ML estimates for materials that may not exist (not simulated directly).

[ML-r²SCAN] Sr2SnBiAs in P21/m, at 300 K: isotope-pure lattice thermal conductivity (LTC) = 1.1 W/(m·K)
[ML-r²SCAN] CsBO2 in R-3c, at 300 K: isotope-pure lattice thermal conductivity (LTC) = 0.7 W/(m·K)
[ML-r²SCAN] Ba2BSbO6 in C2/c, at 300 K: isotope-pure lattice thermal conductivity (LTC) = 2.5 W/(m·K)
[ML-r²SCAN] LuGa3N4 in Cm, at 300 K: isotope-pure lattice thermal conductivity (LTC) = 41 W/(m·K)
[ML-r²SCAN] Ga2GeO5 in C2/c, at 300 K: isotope-pure lattice thermal conductivity (LTC) = 8 W/(m·K)
[ML-r²SCAN] NaSmS2 in I4/mmm: isotropic average of the lattice thermal conductivity tensor at 300 K without isotopic disorder (phonon Boltzmann equation, r2SCAN meta-GGA) = 4 W/(m·K)
[ML-r²SCAN] BaGaON in Pca21: isotropic average of the lattice thermal conductivity tensor at 300 K without isotopic disorder (phonon Boltzmann equation, r2SCAN meta-GGA) = 2.9 W/(m·K)
[ML-r²SCAN] Rb9AgSb12Au2 in P63/mmc: isotropic average of the lattice thermal conductivity tensor at 300 K without isotopic disorder (phonon Boltzmann equation, r2SCAN meta-GGA) = 0.3 W/(m·K)
[ML-r²SCAN] SnSi15C16 in I-43m, temperature: 300: isotropic average of the lattice thermal conductivity tensor at 300 K without isotopic disorder (phonon Boltzmann equation, r2SCAN meta-GGA) = 189 W/(m·K)
[ML-r²SCAN] Li2MnTiO4 in P4122, at 300 K: isotope-pure lattice thermal conductivity (LTC) = 4 W/(m·K)
[ML-r²SCAN] HoSbTe3 in R-3m, at 300 K: isotope-pure lattice thermal conductivity (LTC) = 2.0 W/(m·K)
[ML-r²SCAN] Y2MnO5 in C2/m: isotropic average of the lattice thermal conductivity tensor at 300 K without isotopic disorder (phonon Boltzmann equation, r2SCAN meta-GGA) = 13 W/(m·K)
[ML-r²SCAN] LaScS3 in Pnma, at 300 K: isotope-pure lattice thermal conductivity (LTC) = 2.5 W/(m·K)
[ML-r²SCAN] Au3HSe2O8 in C2/m, temperature: 300: isotropic average of the lattice thermal conductivity tensor at 300 K without isotopic disorder (phonon Boltzmann equation, r2SCAN meta-GGA) = 1.4 W/(m·K)
[ML-r²SCAN+rVV10] Sr2CdGaSb5Te9 in R3m: isotropic average of the lattice thermal conductivity tensor at 300 K without isotopic disorder (phonon Boltzmann equation, r2SCAN meta-GGA) = 0.6 W/(m·K)
[ML-r²SCAN+rVV10] CaBi2O4 in C2/c: isotropic average of the lattice thermal conductivity tensor at 300 K without isotopic disorder (phonon Boltzmann equation, r2SCAN meta-GGA) = 2.4 W/(m·K)